Machine-learning estimates, not calculations

| Formula | Symmetry | Case | Method | Migration barrier [eV] |
|---|---|---|---|---|
| zinc-blende ZnTe | F-43m, cubic | C hopping between interstitial positions, charge state 0 | ML-estimated HSE06 | 0.78 |
| GaSb | F-43m | Zr migration by the interstitial mechanism, zinc-blende, charge 0 | ML-estimated r2SCAN | 1.5 |
| ZrO2 | P42/nmc | W migration by the interstitial mechanism, tetragonal, charge +1 | ML-estimated r2SCAN | 2.04 |
| zinc-blende cadmium telluride | F-43m, cubic | F hopping between interstitial positions, charge state -1 | ML-predicted HSE06 | 0.9 |